ML-r2SCAN meta-GGA predicts that ordered TiSn1.5Si0.5 (Pmma) has a room-temperature resistivity of 37 μΩ·cm.
ML-r2SCAN meta-GGA predicts that Cd4Hf3B4 (P-3m1) has a room-temperature resistivity of 15 μΩ·cm.
ML-DFT (PBEsol) predicts that Cu3Zn5Al4MgHf6 (Amm2) has a room-temperature resistivity of 55 μΩ·cm.
ML-r2SCAN meta-GGA gives PtReSi (P-62m) a room-temperature resistivity of 103 μΩ·cm.
ML-r2SCAN meta-GGA predicts that KFe4O8 (C2221) has a room-temperature resistivity of 107 μΩ·cm.
ML-r2SCAN meta-GGA gives Cu6Ho3B5 (Immm) a room-temperature resistivity of 41 μΩ·cm.
ML-DFT (PBEsol) predicts that Mg4SrCu (I422) has a room-temperature resistivity of 13 μΩ·cm.
ML-DFT (PBEsol) gives Pt2Fe (I4/mcm) a room-temperature resistivity of 7 μΩ·cm.
ML-r2SCAN meta-GGA gives Pb3Zr8 (R-3m) a room-temperature resistivity of 98 μΩ·cm.
ML-r2SCAN meta-GGA predicts that NiY3LaTe4 (R3m) has a room-temperature resistivity of 97 μΩ·cm.
ML-r2SCAN meta-GGA gives chromium arsenide (Pm-3m) a room-temperature resistivity of 43 μΩ·cm.
ML-r2SCAN meta-GGA predicts that ErNi6Cr4 (P-6m2) has a room-temperature resistivity of 88 μΩ·cm.
ML-r2SCAN meta-GGA gives TaTeS (P-3m1) a room-temperature resistivity of 155 μΩ·cm.
ML-r2SCAN meta-GGA gives YGe2 (R-3m) a room-temperature resistivity of 43 μΩ·cm.
ML-r2SCAN meta-GGA gives CoFe3 (P63/mmc) a room-temperature resistivity of 11 μΩ·cm.
ML-r2SCAN meta-GGA gives CuScTe4 (P4/mmm) a room-temperature resistivity of 51 μΩ·cm.
ML-DFT (PBEsol) gives Y3InO2 (P63/mmc) a room-temperature resistivity of 66 μΩ·cm.
ML-PBEsol with spin–orbit coupling predicts that NiScB2 (P42/mnm) has a room-temperature resistivity of 34 μΩ·cm.
ML-r2SCAN meta-GGA gives Y2CdGe2 (P4/mbm) a room-temperature resistivity of 40 μΩ·cm.
ML-r2SCAN meta-GGA gives Au4Cu5Ni (P4/mmm) a room-temperature resistivity of 4.3 μΩ·cm.
ML-r2SCAN meta-GGA gives Ba28Mg5MnIn7Au27 (Immm) a room-temperature resistivity of 121 μΩ·cm.
ML-DFT (PBEsol) gives YTe2 (Imma) a room-temperature resistivity of 37 μΩ·cm.
ML-DFT (PBEsol) gives Cu2ScSr (P4/mmm) a room-temperature resistivity of 20 μΩ·cm.
ML-DFT (PBEsol) gives Ir5FeSc2B2 (P-6) a room-temperature resistivity of 68 μΩ·cm.